Estimates for ideal, clean interfaces

ML-estimated r2SCAN+rVV10 run on CoGa(111) on top of distrontium silicide (100) (remark: this method failed a lab check: work of separation) finished: separation work = 2.13 J m-2
ML-estimated r2SCAN+rVV10 run on tin(110) on top of titanium silicon carbide (0001) finished: separation work = 3.39 J m-2
ML-estimated r2SCAN+rVV10 run on zinc-blende boron nitride (110) on top of Cu2SiS3(010) finished: separation work = 1.11 J m-2
ML-estimated r2SCAN+rVV10 run on Cs2P3(001) on top of hexagonal molybdenum ditelluride (0001) finished: separation work = 0.24 J m-2
ML-estimated r2SCAN+rVV10 run on ScNi2(111) on top of VIr3(111) finished: separation work = 5 J m-2
ML-estimated r2SCAN+rVV10 run on calcium(110) on top of boron arsenide (110) (remark: this method failed a lab check: work of separation) finished: separation work = 1.85 J m-2
ML-estimated r2SCAN+rVV10 run on sodium(110) on top of germanium(100) (remark: this method failed a lab check: work of separation) finished: separation work = 1.66 J m-2
ML-estimated r2SCAN+rVV10 run on Pnma HfSi(110) on F-43m AlSb(110) (remark: this method failed a lab check: work of separation) finished: separation work = 1.43 J m-2
ML-estimated r2SCAN+rVV10 run on NdHg(100) on top of vanadium diboride (10-11) finished: separation work = 2.88 J m-2
ML-estimated r2SCAN+rVV10 run on cubic tantalum nitride (100) on top of barium fluoride (110) (remark: this method failed a lab check: work of separation) finished: separation work = 0.8 J m-2
ML-estimated r2SCAN+rVV10 run on Ti4O5(101) on top of bismuth oxychloride (001) (remark: this method failed a lab check: work of separation) finished: separation work = 1.6 J m-2
ML-estimated r2SCAN+rVV10 run on discandium carbide (0001) on top of zinc oxide (0001)B (remark: this method failed a lab check: work of separation) finished: separation work = 4.53 J m-2
ML-estimated r2SCAN+rVV10 run on copper niobium selenide (100) on top of Ga2AsP(001) [zincblende (100)] finished: separation work = 0.89 J m-2
ML-estimated r2SCAN+rVV10 run on I4/mmm In(101) on Cmcm HfSi2(001) finished: separation work = 1.43 J m-2
ML-estimated r2SCAN+rVV10 run on sodium(110) on top of Cu6Sn5(100) finished: separation work = 1.25 J m-2
ML-estimated r2SCAN+rVV10 run on film of cobalt(0001) on TiAl-terminated Ti3AlC(001) (remark: this method has passed no lab check, and failed one on pairs that react) finished: ideal work of separation (W_sep) = 3.69 J m-2
ML-estimated r2SCAN+rVV10 run on Cu3Au(111) on top of cesium hydride (100) (remark: this method failed a lab check: work of separation) finished: separation work = 0.87 J m-2
ML-estimated r2SCAN+rVV10 run on Pm-3m TmIn3(110) on Pnma MoO3(100) (remark: this method failed a lab check: work of separation) finished: separation work = 2.23 J m-2
ML-estimated r2SCAN+rVV10 run on niobium arsenide (001) on top of barium hexafluorotitanate (10-10) (remark: this method failed a lab check: work of separation) finished: separation work = 0.88 J m-2
ML-estimated r2SCAN+rVV10 run on SrHg(110) on top of strontium nitride bromide (10-14) (remark: this method failed a lab check: work of separation) finished: separation work = 0.64 J m-2
ML-estimated r2SCAN+rVV10 run on magnesium(0001) on top of barium peroxide (001) (remark: this method failed a lab check: work of separation) finished: separation work = 5.26 J m-2
ML-estimated r2SCAN+rVV10 run on CuAl(10-1) on top of LaMg(100) finished: separation work = 2.72 J m-2
ML-estimated r2SCAN+rVV10 run on P63/mmc Hf2S(0001) on P63/mmc Tc(0001) finished: separation work = 4.86 J m-2
ML-estimated r2SCAN+rVV10 run on LaMg(100) on top of InGaN2(010) [wurtzite (10-10)] (remark: this method failed a lab check: work of separation) finished: separation work = 2.62 J m-2
ML-estimated r2SCAN+rVV10 run on SrSn(010) on top of titanium digermanide (010) finished: separation work = 1.02 J m-2
ML-estimated r2SCAN+rVV10 run on yttrium monoselenide (100) on top of molybdenum diboride (01-12) finished: separation work = 2.2 J m-2
ML-estimated r2SCAN+rVV10 run on tantalum dioxide (110) on top of Ti2Se(010) finished: separation work = 2.09 J m-2
ML-estimated r2SCAN+rVV10 run on F-43m InAs(111)A on F-43m InP(111)B finished: separation work = 2.19 J m-2
ML-estimated r2SCAN+rVV10 run on BaMg2Sb2(0001) on top of strontium sulfide (100) finished: separation work = 0.78 J m-2
ML-estimated r2SCAN+rVV10 run on MnGa(001) on top of yttrium tetraboride (110) finished: separation work = 3.65 J m-2
ML-estimated r2SCAN+rVV10 run on vanadium monoboride (010) on top of RbTmO2(0001) (remark: this method failed a lab check: work of separation) finished: separation work = 0.4 J m-2
ML-estimated r2SCAN+rVV10 run on Cmcm FeAl6(001) on Fm-3m HfN(100) finished: separation work = 1.88 J m-2